Q: What does ML-r2SCAN give for CrMn4Co3 (P4/mmm)?
A: The plasma frequency is 3.23 eV.

Q: What does ML-r2SCAN+rVV10 give for Ba5In4Se4S7 (Imm2) (remark: without LO-TO splitting)?
A: The highest zone-center phonon frequency is 363 cm-1.